ML estimates (not calculations)

Calculations on amorphous Pb75Si25 oxide with ML-r²SCAN (remark: a learned potential made the glass) yield an ε(0) of 17.0.

With ML-r²SCAN, we obtain for a-Si0.85Ba0.15ON0.56 (remark: a learned potential made the glass) an ε(0) of 7.49.

With ML-r²SCAN, we obtain for a-Si18Sb8Te74 (at.%) (remark: a learned potential made the glass) an ε(0) of 19.7.

Calculations on a-SnO2–La2O3–WO3–Ga2O3 (65.8 mol% SnO2, 21.1 mol% La2O3, 9.9 mol% WO3, 3.1 mol% Ga2O3) with ML-r²SCAN (remark: a learned potential made the glass) yield an ε(0) of 17.6.

Calculations on a-Zr94H6 (at.%, 2.226 g/cm3) with ML-r²SCAN (remark: a learned potential made the glass) yield an ε(0) of 16.6.

Calculations on amorphous B46C26N28 at 2.530 g/cm³ with ML-r²SCAN (remark: a learned potential made the glass) yield an ε(0) of 9.6.

Calculations on a-In2O3–Ga2O3–SiO2 (46.9 mol% In2O3, 30.1 mol% Ga2O3, 23 mol% SiO2) with ML-r²SCAN (remark: a learned potential made the glass) yield an ε(0) of 12.8.

With ML-r²SCAN, we obtain for amorphous Rb52Ga48 oxide (remark: a learned potential made the glass) an ε(0) of 10.1.

With ML-r²SCAN, we obtain for amorphous Nb84Ni16 oxide (remark: a learned potential made the glass) an ε(0) of 22.8.

With ML-r²SCAN, we obtain for a-Si0.93Sr0.07O0.99N0.63 (remark: a learned potential made the glass) an ε(0) of 6.39.

Calculations on a-Ga2O3–BaO–ZnO (29.9 mol% Ga2O3, 42.9 mol% BaO, 27.3 mol% ZnO) with ML-r²SCAN (remark: a learned potential made the glass) yield an ε(0) of 12.8.

Calculations on a-Ta2O5–Sc2O3 (63 mol% Ta2O5, 37 mol% Sc2O3) with ML-r²SCAN (remark: a learned potential made the glass) yield an ε(0) of 19.4.

Calculations on amorphous In63Ge32Al5 oxide with ML-r²SCAN (remark: a learned potential made the glass) yield an ε(0) of 13.3.

With ML-r²SCAN, we obtain for amorphous Ta23Te77 (remark: a learned potential made the glass) an ε(0) of 25.2.

With ML-r²SCAN, we obtain for a-C17H25N19Si39 (2.465 g/cm3) (remark: a learned potential made the glass) an ε(0) of 8.3.

Calculations on a-HfO2–Nb2O5 (93 mol% HfO2, 7 mol% Nb2O5) with ML-r²SCAN (remark: a learned potential made the glass) yield an ε(0) of 19.9.